monoclinic Sr2TaMoO6 (strontium tantalum molybdenum oxide) [#14]
functional: ML-r2SCAN+U shifted to the HSE06 gap
birefringence in the long-wavelength limit: 0.0207

triclinic C6H14ClYN10O7 [#2]
functional: ML-r2SCAN+rVV10 shifted to the HSE06 gap
birefringence in the long-wavelength limit: 0.212

trigonal platinum difluoride [#152]
functional: ML-r2SCAN shifted to the HSE06 gap
birefringence in the long-wavelength limit: 0.160

Mg2CaCl6 [P-31m]
functional: ML-r2SCAN+rVV10 shifted to the HSE06 gap
birefringence in the long-wavelength limit: 0.0122

rhombohedral Bi4NiTa2O12 (bismuth nickel tantalum oxide) [#166]
functional: ML-r2SCAN+U shifted to the HSE06 gap
birefringence in the long-wavelength limit: 0.049

orthorhombic Na3NbS4 (sodium niobium sulfide) [#62]
functional: ML-r2SCAN+rVV10 shifted to the HSE06 gap
birefringence in the long-wavelength limit: 0.029

orthorhombic Ac2CuYSe5 (actinium copper yttrium selenide) [#36]
functional: ML-r2SCAN shifted to the HSE06 gap with spin–orbit coupling
birefringence in the long-wavelength limit: 0.060

triclinic UAl2FeCu2I13 [#2]
functional: ML-r2SCAN+U shifted to the HSE06 gap
birefringence in the long-wavelength limit: 0.116